## (010)-oriented NiGeO3 surface (C2/c, no. 15)
ML-r2SCAN results
ionisation energy: 6.34 eV

## Be4As2O (I4/mmm), (001) surface
ML-r2SCAN+rVV10 results
ionisation energy: 4.66 eV

## (0001)-oriented Ba3CdO4 surface (R-3, no. 148)
ML-r2SCAN+U results
ionisation energy: 3.31 eV

## (011)-oriented Sr2MgMoN4 surface (Pmmn, no. 59)
ML-r2SCAN results
ionisation energy: 3.13 eV

## (112)-oriented SrY2RhO6 surface (P21/c, no. 14)
ML-r2SCAN+U results
ionisation energy: 4.63 eV

## Rb2BeSiTe2Se2 (C2/c), (110) surface
ML-r2SCAN+rVV10 results
ionisation energy: 4.09 eV

## (100)-oriented KErSe2 surface (Fd-3m, no. 227)
ML-r2SCAN+rVV10 results
remark: 4f levels left out
ionisation energy: 4.85 eV

## Cu2FeO3 (Ibam), (100) surface
ML-r2SCAN results
ionisation energy: 4.93 eV

## (11-22)-oriented ScAl3Se6 surface (P-31c, no. 163)
ML-r2SCAN results
ionisation energy: 6.24 eV

## Mg3HfO5 (P-1), (100) surface
ML-r2SCAN results
ionisation energy: 5.86 eV

## (001)-oriented Ca4GeN4 surface (P21/c, no. 14)
ML-r2SCAN results
ionisation energy: 2.30 eV

## (10-10)-oriented Cs4BaBr6 surface (R-3c, no. 167)
ML-r2SCAN+rVV10 results
ionisation energy: 5.88 eV